Machine-learning estimates, not calculations

{"formula": "m-HfO2", "case": "In_Hf-Y_Hf complex", "xc": "ML-HSE06", "fixed-charge binding energy for In_Hf(0) + Y_Hf(0) → In_Hf–Y_Hf(0) [eV]": 1.06}